Estimates, from a fitted model

Mo2AlB1.9Si0.1 (room temperature) — ML-estimated polycrystalline Young's modulus: 379 gigapascals